# Predictions of a model fitted to DFT (not simulated directly)

[ML-r²SCAN] GaInPd (space group F-43m): least unscreened plasma energy over polarisations = 8.10 eV
[ML-r²SCAN] Mg2PdPt (space group Cmcm): least unscreened plasma energy over polarisations = 5.46 eV
[ML-r²SCAN] Au3PdSb4Th2 (space group P-4m2): least unscreened plasma energy over polarisations = 1.80 eV
[ML-r²SCAN] MoRu4V5 (space group P4/mmm): least unscreened plasma energy over polarisations = 3.72 eV
[ML-r2SCAN+rVV10] AsScTe (space group I4/mmm): least unscreened plasma energy over polarisations = 1.06 eV
[ML-r²SCAN] Ge3NiPr (space group Cmmm): least unscreened plasma energy over polarisations = 2.38 eV
[ML-r²SCAN] ScTi2 (space group I4/mmm): least unscreened plasma energy over polarisations = 2.24 eV
[ML-r²SCAN] P3PtSb2 (space group Imm2): least unscreened plasma energy over polarisations = 2.40 eV